Machine-learning estimates for materials that may not exist:

When tetragonal C6H10TlCl (space group P41, #76) is calculated with ML-r2SCAN+SOC, the valence spin splitting is 4.95 meV. We ran ML-DFT-r2SCAN on orthorhombic FeRhAs2 (space group Pmn21, #31) and found that its resistivity times mean free path is 35.2 ×10⁻¹⁶ Ω m².